Estimates, from a fitted model

# ML-estimated enthalpy of formation [eV/atom]; ML-estimated volume per atom [Å³]; ML-estimated thermal conductivity κ [W/(cm K)]
CF2Sc2 | -2.7, 12.7, 0.075
Si7Te12 | -0.17, 33, 0.033
Fd-3m Er2O7Zr2 | -3.8, 13.0, 0.019
LaPd2Al9 | -0.51, 17.9, 0.28
SbZr | -0.9, 24, 0.10
Y0.9Sc0.1H1.88 | -0.77, 11.8, 0.36
F5Sb | -2.3, 15.1, 0.026
Na2S4W | -0.9, 24, 0.014